Machine-learning estimates for possibly hypothetical materials (not calculations).

crystal, space group, system, theory, remark, formation energy in the -1 charge state with the Fermi level at the valence band maximum [eV]
cubic KY3F10, -, "Si_{F} defect, in the growth environment that most promotes this defect", ML-r2SCAN with HSE06 band edges, further charges may be stable, 9.4
Mg2CdTe3, Cc, "H_{i} defect, in the growth environment that most promotes this defect", ML-r2SCAN+rVV10 with HSE06 band edges, further charges may be stable, 3.3
Cu2FeInSe4, I-42m, "Fe_{Se} defect, in the growth environment that most promotes this defect", ML-r2SCAN+rVV10 with HSE06 band edges, further charges may be stable, 2.7
AgGaGeS4, I-4, "O on S's site, in the growth that favours it most", ML-r2SCAN with HSE06 band edges, further charges may be stable, 3.7